SrAlMg2 (space group P4/mmm) by ML-r2SCAN → E_f -0.1 eV per atom
Al2SiGePOs (space group P-1) by ML-r²SCAN+rVV10 → E_f -0.3 eV per atom
Mg2Sc6Ir5Pt3 (space group P4/mmm) by ML-r2SCAN → E_f -1.0 eV per atom
SbO (space group P-3m1) by ML-LDA → E_f -1.0 eV per atom